Surrogate-model predictions

When C on O's site next to N on O's site in beta-Ga2O3 (space group C2/m) is calculated with ML-predicted HSE06, the binding energy E$_b$ (positive means attraction) for (C$_\text{O}$–N$_\text{O}$)$^{5+}$ formed from C$_\text{O}^{4+}$ + N$_\text{O}^{1+}$ is 0.79 eV.